Learned estimates of DFT results for materials that may not exist (not simulated directly):

RbCaPS4 in P21/m
functional: ML-r2SCAN
average lattice thermal conductivity κL at room temperature without isotope scattering (Boltzmann transport equation, r2SCAN): 0.72 W/m-K

Ba₂NF (101̄4) on top of HfGe₂ (001)
functional: ML-r²SCAN+rVV10
remark: this method failed a lab check
work of separation W_sep: 1.41 J m⁻²

YRbMo₂O₈ in I4̄, No. 82
functional: ML-r2SCAN
clamped-ion dielectric permittivity ε(∞): 3.76

discandium carbide (Sc₂C) in P3̄1m, No. 162, (0001) slab
functional: ML-r2SCAN
surface energy γ: 1.29 J m⁻²

ErCuO₂ in P2/c, No. 13
functional: ML-r2SCAN
clamped-ion dielectric permittivity ε(∞): 5.00

RuB₂/Si (111) Schottky contact, with Sb segregation
functional: ML-r2SCAN
interfacial energy σ: 1.14 J m⁻²

ordered Ni₃Ga₀.₅In₀.₅ in Pm3̄, No. 200
functional: ML-r2SCAN
shear modulus G: 74 GPa

WCrIr₆ in P6̄m2, No. 187
functional: ML-r2SCAN
plasma energy ħω_p (r2SCAN): 4.84 eV

CoP₆Rh₂W₆ in I4̄m2, No. 119
functional: ML-PBEsol with spin–orbit coupling
ρ(300 K): 63 micro-ohm cm

AlSiP in P3m1, C on P's site
functional: ML-r²SCAN with HSE06 band edges
remark: further charges may be stable
(1-/0) charge transition level above the VBM: 0.06 eV

Si-Mg-La-O-N glass (cation ratio Si:Mg:La = 67:22:11, N/(N+O) = 0.53)
functional: ML-r²SCAN with HSE06's shift
remark: a learned potential made the glass; this method failed a lab check
estimated optical gap E_opt from Tauc extrapolation: 4.87 eV

Ga₂AsP (100) [zincblende (110)] on top of MoSe₂ (0001)
functional: ML-r²SCAN+rVV10
remark: this method failed a lab check
work of separation W_sep: 0.28 J m⁻²